(112̄0) hexagonal Ba₃Zr₂Ge surface in P6₃/mmc
functional: ML-r²SCAN
E_vac − EF: 2.25 eV

monoclinic AuZn₂AgO₄ in C2/m, temperature: 300
functional: ML-r²SCAN
Tr(κL)/3 of the isotopically pure material at 300 K (BTE, r2SCAN functional): 17.3 W/mK

CrZn2Ga in C2/m, (310) surface
functional: ML-r²SCAN
E_vac − EF: 4.39 eV

monoclinic BiLaRb₂Te₄ in P2₁
functional: ML-r²SCAN+rVV10
heat of formation: -1.22 eV/atom

(101) tetragonal SrKAs surface in P4/nmm
functional: ML-r²SCAN
ionisation energy: 2.45 eV

monoclinic MgTiY₃ in C2/m
functional: ML-r²SCAN
shear modulus G: 25.0 GPa

amorphous As66Te29Se5
functional: ML-r²SCAN
remark: a learned potential made the glass
low-frequency dielectric constant: 20.6

monoclinic RhCoGe₂ in P2₁/c
functional: ML-GGA-PBEsol
estimated energy gap: 0.00 eV

Au(111)/single-layer SnSe
functional: ML-r²SCAN+rVV10 with HSE06 band edges
remark: this method failed a lab check
Schottky barrier to the conduction band: 1.02 eV

CuTe(001)/Na₂O(111) stack, fit 2
functional: ML-r²SCAN+rVV10 with HSE06 band edges
remark: this method failed a lab check
Schottky barrier to the conduction band: 2.81 eV

β-Al0.25Ga1.75O3/β-Al0.25In0.5Ga1.25O3 on β-Ga2O3(−201)
functional: an ML model of a dielectric-dependent hybrid + spin-orbit coupling
remark: this method failed a lab check
electron barrier from β-Al₀.₂₅Ga₁.₇₅O₃ into β-Al₀.₂₅In₀.₅Ga₁.₂₅O₃: -0.22 eV

tetragonal Nb₂HfN in P4/nmm, neutral N-site vacancy (VN), N-rich
functional: ML-r²SCAN
ΔEf: 3.77 eV

orthorhombic AlCu₂Pd₆ in Fmmm
functional: ML-r²SCAN
bulk modulus K: 176 GPa

a-As₃₂Ge₉Se₄₆Si₁₃
functional: ML-r²SCAN+rVV10
remark: a learned potential made the glass
mass density ρm: 4.05 g/cc

(100) orthorhombic Ag₂SiTe₃ surface in Cmc2₁
functional: ML-r²SCAN+rVV10
ionisation energy: 5.13 eV

YIn contact to O-terminated diamond(110)
functional: ML-r²SCAN
specific interfacial energy: -4.08 J/m²

a-Sr₀.₅₂Ti₀.₄₂Ta₀.₀₆O₁.₅₁
functional: ML-r²SCAN+rVV10
remark: a learned potential made the glass
modulus of elasticity: 71 GPa

orthorhombic Al₇Ag₅Ca in Imm2
functional: ML-r²SCAN
heat of formation: -0.16 eV/atom

Mg2GaIr in Fm-3m
functional: ML-r²SCAN
bulk modulus K: 109 GPa

a-Ga₂₅Ge₈Te₆₇
functional: ML-HSE
remark: a learned potential made the glass
estimated band gap (tail states excluded): 1.41 eV

cubic LaSr₃B₂₄ in Im3̄m
functional: ML-r²SCAN
heat of formation: -0.53 eV/atom

orthorhombic PbCaO₂ in Pmmn
functional: ML-HSE
estimated energy gap: 1.68 eV

tetragonal BiBe₂Ni₅ in P4/nmm
functional: ML-r²SCAN
plasma energy: 3.74 eV

hexagonal Sc₂Pt₃O₉ in P6₃/m, at 300 K
functional: ML-r²SCAN
lattice thermal conductivity κl in the absence of isotopic disorder: 17.0 W/mK

tetragonal InMg₂AgTe₄ in I4̄2m, W-on-In substitution (WIn)
functional: ML-r²SCAN+rVV10 with HSE06 band edges
remark: further charges may be stable
trap level Et − Ev (+1/0): 1.03 eV

ScGe on AlGaSb2(110)
functional: ML-r²SCAN with HSE06 band edges
remark: this method failed a lab check
Schottky barrier to the conduction band: 0.32 eV

hexagonal AuPtPd₂Ag₄ in P6₃/mmc
functional: ML-r²SCAN
heat of formation: -0.06 eV/atom

cubic Mg₇Li in Fm3̄m
functional: ML-r²SCAN
electron-phonon resistivity at 300 K: 5.5 μΩ cm

In₀.₅Al₀.₅As₀.₈₇₅Sb₀.₁₂₅/In₀.₁₂₅Al₀.₈₇₅As₀.₄₃₇₅Sb₀.₅₆₂₅ heterojunction (substrate: InP(001))
functional: ML-HSE06 + spin-orbit coupling
remark: this method failed a lab check
hole barrier from In₀.₅Al₀.₅As₀.₈₇₅Sb₀.₁₂₅ into In₀.₁₂₅Al₀.₈₇₅As₀.₄₃₇₅Sb₀.₅₆₂₅: -0.23 eV

monoclinic Cu₃RhTa in C2/c
functional: ML-r²SCAN
plasma energy: 3.41 eV

monoclinic CrAl₄MgNa₆O₁₂ in C2/m
functional: ML-r²SCAN+U+rVV10
estimated energy gap: 1.24 eV

orthorhombic Ca₅Si₂As₆ in Pbam, As antisite on the Si site (AsSi)
functional: ML-HSE
remark: further charges may be stable
trap level Et − Ev (+1/0): 0.31 eV